Estimates from a network trained on simulations for materials that may not exist (not calculations)

With ML-r2SCAN, we obtain for Mg2Co3NiAs8Ru12 (Pnnm) an absorptive part of the interband relative permittivity at 0.5 eV of 51.